KDyTe₂ in R3̄m, No. 166, Naᵢ center by an ML model of the study of a defect (r2SCAN+rVV10, against HSE06's band edges) (remark: further charges may be stable) -> E_form (mid-gap Fermi level, growth conditions favoring the defect) 0.15 eV
crystalline Ti3NbC4 on amorphous HfSiO4 with 4.5 O/nm² between them by ML-r2SCAN (remark: a learned potential made the glass; this method failed a lab check) -> effective workfunction Φ_eff 3.98 eV
amorphous Ge22Sb19Se59 by an ML model of a learned potential -> ρ 4.71 g/cm3
W₃AlC₂ in P6₃/mmc, No. 194, Al/W site exchange, charge: 0 by ML-r2SCAN -> site-exchange energy for two neighboring atoms 1.37 eV
ZnBaBiAs in Cc, No. 9 by ML-r2SCAN+rVV10 -> bulk elastic modulus 41.6 GPa
a-Ta₀.₅₁La₀.₄₉Ox by ML-r2SCAN with HSE06's shift (remark: a learned potential made the glass; this method failed a lab check) -> predicted Tauc band gap 5.08 eV
K₂O(111) (Fm3̄m)/Cs₂TeCl₆(100) (Fm3̄m) junction, lattice match 3 by ML-r2SCAN+rVV10 (remark: this method failed a lab check) -> work of separation 0.20 J m⁻²
SiO₂/HfO₂ (amorphous, oxide dipole layer with P/Rb = 75/25) by ML-r2SCAN (remark: a learned potential made the glass; this method failed a lab check; the HfO2 is largely crystalline) -> gate threshold voltage shift -0.977 V
GdHf₃N₄ in Pm3̄m, No. 221, V_N[0] center, N-rich chemical potentials by ML-r2SCAN -> defect formation enthalpy ΔHf 3.60 eV
a-Mg₀.₃₁Al₀.₃₁Hf₀.₂₅Ti₀.₁₃Ox by ML-r2SCAN+rVV10 (remark: a learned potential made the glass) -> ρ 5.24 g/cm3
a-Si₀.₆₈La₀.₁₆Al₀.₁₆Ox by an ML model of a learned potential -> ρ 2.96 g/cm3
amorphous Ti25La24Se51 by ML-r2SCAN (remark: a learned potential made the glass) -> dielectric constant κ (static) 21.1
a-Se₀.₄₆Si₀.₃Ge₀.₁₇Sb₀.₀₇ by ML-r2SCAN with HSE06's shift (remark: a learned potential made the glass; this method failed a lab check) -> predicted Tauc band gap 1.27 eV
Sc2O3 in C2/m, Ho on Sc's site, in the growth that favours it most by ML-r2SCAN with HSE06 band edges (remark: further charges may be stable) -> midgap formation energy 0.41 eV
Li₂(BF₄)F in I4₁/amd, No. 141, (101) facet by ML-r2SCAN+U -> surface energy per unit area 0.31 J m⁻²
MgHfN2 in P3m1 by ML-r2SCAN -> high-frequency dielectric constant 6.28